These calculated values have been blurred a little, so none is exact

ZrHfO4 in Pc, La–Al complex (LaZr–AlHf), ordered mixed crystal; approximate DFT-HSE06 (remark: Al_Hf–La_Zr can rearrange into a lower defect); pairing energy (positive = bound) for (Al_Hf-La_Zr)^2- formed from Al_Hf^- + La_Zr^- 0.18 eV
diamond (C), Sn-vacancy complex (VC–SnC); approximate DFT-HSE06; (+/0) defect level above the top of the valence band 0.43 eV
monoclinic HfO2, Zr–In complex (ZrHf–InHf); approximate DFT-HSE06; pairing energy (positive = bound) for (In_Hf-Zr_Hf)^0 formed from In_Hf^0 + Zr_Hf^0 -0.03 eV
diamond cubic Si in Fd-3m, Se–Ge complex (SeSi–GeSi); approximate DFT-HSE06; pairing energy (positive = bound) for (Ge_Si-Se_Si)^0 formed from Ge_Si^0 + Se_Si^0 -0.19 eV
cubic GaAs, vacancy–Mg complex (VAs–MgGa); approximate DFT-HSE06; (-/2-) defect level above the top of the valence band 1.28 eV
alpha-quartz SiO2 in P3221, S on O's site next to S on O's site; approximate DFT-HSE06; donor ionization energy (+/0) 5.72 eV
4H-SiC in P63mc, P on Si's site next to Ti on Si's site; approximate DFT-HSE06; donor ionization energy (+/0) 0.37 eV
β-Ga2O3, Zn–Fe complex (ZnGa–FeGa); approximate DFT-HSE06; acceptor ionization energy (0/-) 1.19 eV
hexagonal GaN, F–C complex (FN–CN); approximate DFT-HSE06; pairing energy (positive = bound) for (C_N-F_N)^2+ formed from C_N^0 + F_N^2+ 0.4 eV
2H-WSe2, N–Mo complex (NSe–MoW); approximate DFT-HSE06 (remark: at or just beyond a band edge in HSE06); (+/0) defect level above the top of the valence band -0.44 eV
HfSiO4 in I41/amd, Si vacancy; approximate DFT-HSE06 (remark: v_Si(+2) can rearrange into a lower defect; the host may rearrange around v_Si(+2); v_Si(0) can rearrange into a lower defect; v_Si can rearrange into a lower defect); (2+/0) defect level below the bottom of the conduction band 7.48 eV
TiO2 in P42/mnm, interstitial F (F_i) diffusion, rutile, q=-1; approximate DFT-r2SCAN (remark: In r2SCAN a form with the displaced host atom further from the guest, or the host further rearranged, lies up to 0.2 eV below the lowest compact form); E_mig along [0 0 1] 0.09 eV
ZnGaInO4 in P2/m, Sn–Mg complex (SnGa–MgZn), ordered mixed crystal; approximate DFT-HSE06; pairing energy (positive = bound) for n-type limit, EF = Ec 0.14 eV
c-BN, O–C complex (ON–CB); approximate DFT-HSE06 (remark: C_B–O_N(-3) has rearranged away from the named sites; some electrons of C_B–O_N(-3) may be the host's own); pairing energy (positive = bound) for (C_B-O_N)^3- formed from C_B^- + O_N^- + e⁻ 2 eV
cubic BAs in F-43m, interstitial H next to interstitial H; approximate DFT-HSE06; pairing energy (positive = bound) for (H_i-H_i)^0 formed from H_i^0 + H_i^0 2.03 eV
zinc-blende AlAs in F-43m, C on As's site next to a vacancy of Al; approximate DFT-HSE06 (remark: C_As–v_Al can rearrange into a lower defect); (2-/3-) defect level above the top of the valence band 1.18 eV
m-ZrO2, vacancy–Hf complex (VZr–HfZr); approximate DFT-HSE06 (remark: the host may rearrange around Hf_Zr–v_Zr(-1); Hf_Zr–v_Zr can rearrange into a lower defect; the host may rearrange around v_Zr(-1); v_Zr can rearrange into a lower defect); pairing energy (positive = bound) for (Hf_Zr-V_Zr)^- formed from Hf_Zr^0 + V_Zr^- 0.01 eV